amorphous La–Ti–O–N (28.1 at.% La, 11.5 at.% Ti, 51.4 at.% O and 9.1 at.% N) by ML-r²SCAN+rVV10 (remark: a learned potential made the glass) → Young's modulus 85 GPa
TiLa3O6 in Cmc21, orthorhombic by ML-r²SCAN+U → effective hole mass 16.7 m₀
Y3TlS5 in P21/m, monoclinic by ML-r²SCAN+rVV10 → predicted E_gap 2.06 eV
Co3SmGe3B2 in Ama2, orthorhombic by ML-DFT (r2SCAN) → shear modulus G 96 GPa